Estimates, from a fitted model

Columns: ML-estimated formation enthalpy [eV/atom]; ML-estimated shear modulus [gigapascals]; ML-estimated thermal conductivity [W/(m K)]; ML-estimated bulk modulus B [GPa]
Ti0.5Ga0.5H1.5: -0.26, 47.7, 10.2, 100
Sm0.6Gd0.4CoO2.968: -2.61, 92, 3.59, 180
Sn2Cu: -0.05, 28.1, 41.3, 72
Pb2Er2O5: -2.63, 36.8, 2.07, 70
WCu3Se2O12: -1.10, 33.5, 2.75, 67
Rh2.652Ru0.2Au0.22Sn0.928: -0.30, 75, 11.4, 210
Fe2Rb9H3F18: -2.68, 12.6, 1.08, 29
Sn3V5: -0.18, 61, 5.7, 120